Approximate values from a learned model for real and hypothetical materials.

Calculations on the (001) Y2Mg2TaAl2Ni2 surface (space group I4/mmm, No. 139) with ML-DFT-r2SCAN yield a workfunction of 3.14 eV.
With ML-DFT-r2SCAN, we obtain for the (10-10) surface of Ni2In3 (space group P-3m1) a workfunction of 4.31 eV.